the GaSb (110)/SrGa<sub>4</sub> (101) interface was studied in ML-r2SCAN+rVV10, where its shortest distance across equals 2.51 Å.

Within ML-r2SCAN+rVV10, Pm-3m ScAl3(100) on I41/amd ScVO4(110) is found to have a shortest distance across of 1.90 Å.

Within ML-r2SCAN+rVV10, the AlInAs<sub>2</sub> (112) [zincblende (110)]/LiZnP (110) interface is found to have a shortest distance across of 2.37 Å.

the TiB (001)/TiRe (100) interface was studied in ML-r2SCAN+rVV10, where its shortest distance across equals 2.13 Å.

Within ML-r2SCAN+rVV10, the Mo (100)/K<sub>2</sub>Te (111) interface is found to have a shortest distance across of 2.96 Å.

the Mg<sub>3</sub>Sb<sub>2</sub> (0001)/SiO<sub>2</sub> (100) [I-42d] interface, lattice match 2 was studied in ML-r2SCAN+rVV10, where its shortest distance across equals 1.88 Å.

the BaCu<sub>4</sub>S<sub>3</sub> (011)/trigonal SiO<sub>2</sub> (10-10) interface was studied in ML-r2SCAN+rVV10, where its shortest distance across equals 1.95 Å.

the SrO (100)/GaP (110) interface was studied in ML-r2SCAN+rVV10, where its shortest distance across equals 1.89 Å.

Within ML-r2SCAN+rVV10, P-4m2 InGaAs2(100) [zincblende (110)] on Pm-3m HoRh(110) is found to have a shortest distance across of 2.46 Å.

the cubic PbTiO<sub>3</sub> (110)/RuSb<sub>2</sub> (010) interface was studied in ML-r2SCAN+rVV10, where its shortest distance across equals 2.04 Å.

the Sr<sub>2</sub>TiO<sub>4</sub> (001)/Cs<sub>2</sub>O (10-14) interface was studied in ML-r2SCAN+rVV10, where its shortest distance across equals 2.58 Å.

Within ML-r2SCAN+rVV10, the Ta<sub>5</sub>B<sub>6</sub> (010)/Ga<sub>2</sub>Te<sub>5</sub> (100) interface is found to have a shortest distance across of 2.16 Å.

Within ML-r2SCAN+rVV10, P63/mmc Ti(0001) on P-3m1 Nd2O2Se(0001) is found to have a shortest distance across of 1.98 Å.

the NiO (100)/Ag<sub>2</sub>SO<sub>4</sub> (001) interface was studied in ML-r2SCAN+rVV10, where its shortest distance across equals 2.15 Å.

Within ML-r2SCAN+rVV10, the SrHfO<sub>3</sub> (010)/AgTaF<sub>6</sub> (001) interface, lattice match 3 is found to have a shortest distance across of 2.06 Å.

P-31m Li2ZrF6(10-10) on Immm CsO(011) was studied in ML-r2SCAN+rVV10, where its shortest distance across equals 2.79 Å.

Within ML-r2SCAN+rVV10, the MnPt (110)/Na<sub>2</sub>Te (111) interface is found to have a shortest distance across of 2.83 Å.

Within ML-r2SCAN+rVV10, the ZnF<sub>2</sub> (100)/cubic La<sub>2</sub>O<sub>3</sub> (110) interface is found to have a shortest distance across of 1.87 Å.

Within ML-r2SCAN+rVV10, the Al (111)/BiGaO<sub>3</sub> (001) interface is found to have a shortest distance across of 1.81 Å.

the KLaO<sub>2</sub> (0001)/Lu<sub>2</sub>O<sub>3</sub> (110) interface was studied in ML-r2SCAN+rVV10, where its shortest distance across equals 2.28 Å.

Within ML-r2SCAN+rVV10, P-62m TaN(10-11) on Ia-3d Gd3Ga5O12(110) is found to have a shortest distance across of 1.88 Å.

Within ML-r2SCAN+rVV10, the Al (110)/Nb<sub>3</sub>Au (110) interface is found to have a shortest distance across of 2.60 Å.

Within ML-r2SCAN+rVV10, the CuTe (001)/CuAlS<sub>2</sub> (101) interface is found to have a shortest distance across of 2.84 Å.

Within ML-r2SCAN+rVV10, the TaNi<sub>2</sub> (110)/MgB<sub>9</sub>N (0001) interface is found to have a shortest distance across of 2.05 Å.